Surrogate-model predictions

Crystal  Functional  Remark  Work of separation [J/m²]
rock-salt TbN (100)/orthorhombic BaCl2 (100) stack  estimated r²SCAN+rVV10  -  0.5
hexagonal MoN (10-10)/tetragonal PbTiO3 (100) stack  estimated r²SCAN+rVV10  this method failed a lab check: work of separation  2.2
Pnma Ca2Sn(100) on I4/mmm Sr4As2O(001)  estimated r²SCAN+rVV10  -  1.3
D03 LaMg3 (110)/hexagonal TaB2 (10-11) stack  estimated r²SCAN+rVV10  -  2.6
ZrO2-ended BaZrO3 (001) (cubic perovskite structure)–Cd (0001) interface  estimated r²SCAN+rVV10  this method failed a lab check: a work of adhesion's change between two substrates  0.7
monoclinic Ni3Sn4 (001)/cubic Mo3Si (110) stack  estimated r²SCAN+rVV10  -  3.7
I4/mmm VNi3(101) on Cmcm ZrTe5(010)  estimated r²SCAN+rVV10  -  2.2
hexagonal Tc (10-10)/bcc Ta (110) stack  estimated r²SCAN+rVV10  -  5.5